Learned estimates of DFT results for possibly hypothetical materials

Q: What does ML-r2SCAN give for LaPd8Zn2 [C2/m]?
A: The reflectance at a wavelength of 550 nm is 55 %.

Task: estimate the ML-r2SCAN result for Mn2Ni9Zn [P-1].
Answer: logarithmic volume derivative of the magnetic moment 0.7

Q: What does ML-r2SCAN give for K2TiO3 [Cmce] (at 300 K)?
A: The Γ_4ph as a percentage of Γ_total for heat-carrying phonons is 22.

Task: estimate the ML-r2SCAN result for Cr3Sn2Ge2 [C2/m].
Answer: single-crystal elastic constant C66 49 GPa

Q: What does ML-r2SCAN give for MoHf5 [Cmmm]?
A: The ε2^inter(2 eV) is 15.

Q: What does ML-r2SCAN give for AlGeSbO6 [P4_2nm]?
A: The volume is 9.9 Å^3/atom.

Task: estimate the ML-r2SCAN+rVV10 result for a film of RuAl(110) on TaN-terminated TaN(11−21) (ε-TaN type) (remark: this method failed a lab check).
Answer: adhesion work (no more than twice the surface energy of the metal) 3.5 J/m²

Task: estimate the ML-r2SCAN result for KIn3Cr2EuBr12 [P1].
Answer: Js 0.21 T

Q: What does ML-r2SCAN with HSE06 band edges give for ZrNi2Ga on 4H-SiC(0001) (remark: this method failed a lab check)?
A: The Schottky barrier Φp is 2.1 eV.

Task: estimate the ML-r2SCAN result for La2Cu3Zn4Ga [P-4m2].
Answer: minimum unscreened plasma energy over polarizations 2.9 eV

Q: What does ML-r2SCAN give for BaZnCaMoO6 [F-43m]?
A: The bandgap pressure coefficient αP is -2 meV/GPa.

Task: estimate the ML-r2SCAN+SOC result for Rb3Pm2Ta2Ge3Br25 [Pm-3m].
Answer: conduction band spin splitting parameter αc 0.000 eV Å

Task: estimate the ML-r2SCAN+rVV10 result for Rb3Nb2Br9 [P63/mmc] (at 300 K).
Answer: lattice thermal conductivity κL for 100 nm grains 0.33 W m-1 K-1

Q: What does ML-r2SCAN+SOC give for BaV2Zn2I2O13 [Cm]?
A: The r2SCAN+SOC band gap is 3.2 eV.

Task: estimate the ML-r2SCAN result for Y4Ge2As [I-42d].
Answer: Poisson ratio (ν) 0.26

Q: What does ML-r2SCAN give for Ca8Ti2NiAu4Se2 [P4/nmm]?
A: The reflectance at the local minimum of the reflection spectrum is 34 %.